Machine-learning estimates, not calculations

{"compound": "P-3m1 Ni2In3(01-11) on Cmmm Ta5B6(010)", "method": "ML-r2SCAN+rVV10", "work of separation [J/m²]": 3.09}
{"compound": "tetragonal MoSi₂(101)/L12 ThRh₃(100) stack", "method": "ML-r2SCAN+rVV10", "work of separation [J/m²]": 5.04}